Calculated results with some random noise added

formula & case & functional & remark & E$_b$ for neutral defects (energy cost of separating the pair) [eV] \\
\hline
baddeleyite-type HfO$_2$ & Ca$_{\mathrm{Hf}}$-H$_{\mathrm{i}}$ pair & approximate HSE06 & the host may rearrange around Ca_Hf(0) & 4.73 \\